# Output of a DFT surrogate

W2Ti4C3P3 in C2/c, monoclinic; ML-DFT-PBEsol; resistivity at 300 K 33.2 μΩ cm